Machine-learning estimates, not calculations

When P63/mmc Lu(0001) on Pnma SrY2O4(100) is calculated with estimated r2SCAN+rVV10 (remark: this method failed a lab check: work of separation), the work of separation is 1.75 J/m². When Pm-3m TbMg(100) on Cmcm LaRh(111) is calculated with estimated r2SCAN+rVV10, the work of separation is 1.86 J/m².